Approximate values from a learned model for known or invented materials (not simulated directly):

monoclinic Tb3Mg3Se4S4 (space group P21, monoclinic) by ML-r2SCAN meta-GGA → resistivity at 300 K 72 μΩ cm
junction between In0.9375Ga0.0625As0.125P0.875 and GaSb, (001) orientation, at the in-plane lattice constant of InP by ML-HSE06+SOC (remark: this method failed a lab check) → electron barrier from the first layer into the second 0.62 eV